However they are worded, all statements below give machine-learned estimates of the named method's results, not calculations or measurements. Some random noise has been added.

ML-predicted HSE06 pairing energy (isolated neutral defects minus neutral pair, positive if bound) for the As_O substitutional defect and substitutional As on the O site side by side in SiO2 (P3221): 0.9 eV.
The ML-predicted HSE06 binding energy (cost of moving the two defects far apart, all species neutral) for Sb at a site normally held by S next to a single Ta adatom in monolayer MoS2 is about -0.2 eV.
For P occupying one O site as a nearest neighbour of a single Cu interstitial in HfSiO4, the ML-predicted HSE06 association energy (energy released on pairing, with all species neutral) is about 4.9 eV.
Going by ML-predicted HSE06, the pairing energy (isolated neutral defects minus neutral pair, positive if bound) for a pair of adjacent defects in ZnSe (F-43m) comprising an interstitial Mn atom and Mn at an interstitial site should be 2.1 eV.
With ML-predicted HSE06, the defect-defect binding energy for one Pd atom in an interstitial position directly beside the B-on-Sr substitution in tetragonal SrTiO3 (remark: all defects neutral) is about 2.94 eV.
The ML-predicted HSE06 number for the neutral-pair binding energy of the Sc_Ce substitutional defect adjacent to one Cu atom in place of a host Ce atom in fluorite CeO2 is about 0.0 eV.
The ML-predicted HSE06 number for the association energy (energy released on pairing, with all species neutral) of the nearest-neighbour configuration of an added Li atom on top of the layer and Ge substituting for Mo in monolayer MoSe2 is 1.7 eV.
As for the Bi_Mo substitutional defect and a single Ti adatom on neighbouring sites in monolayer MoTe2, the pair binding energy (neutral charge states, negative if unbound) with ML-predicted HSE06 comes out at 2.43 eV.
What does ML-predicted HSE06 give for the binding energy (neutral pair relative to its separate neutral parts, positive if bound) of Co on the Te sublattice paired with the Cr-on-Te substitution at nearest-neighbour distance in monolayer MoTe2? 1.2 eV.
Modelling an extra Sc atom between lattice sites and the Zn_i defect in adjacent positions in the GeO2 (P42/mnm) lattice with ML-predicted HSE06, one finds that the pairing energy (isolated neutral defects minus neutral pair, positive if bound) is -0.6 eV.
Turning to the first-neighbour pair formed by the Bi_Ce substitutional defect and one Se atom in place of a host O atom in fluorite CeO2 (remark: all defects neutral), the ML-predicted HSE06 defect-defect binding energy amounts to 0.3 eV.
Evaluating the complex binding energy (sum of the two neutral formation energies minus that of the neutral pair) for a pair of adjacent defects in monolayer MoSe2 comprising an adsorbed F atom and substitutional Sc on the Mo site with ML-predicted HSE06 gives about 1.72 eV.
For the binding energy (separated minus paired, all defects neutral) of the nearest-neighbour pair of an empty O lattice site and one C atom in place of a host Zn atom in ZnO, ML-predicted HSE06 yields 1.01 eV.
Evaluating the pairing energy (isolated neutral defects minus neutral pair, positive if bound) for the Mo_i defect with Ga occupying one Ti site as its nearest neighbour in tetragonal SrTiO3 with ML-predicted HSE06 gives about 2.91 eV.
When the nearest-neighbour pair of substitutional Mg on the B site and Na substituting for B in zinc-blende BAs is treated with ML-predicted HSE06, the neutral-pair binding energy is about 1.2 eV.
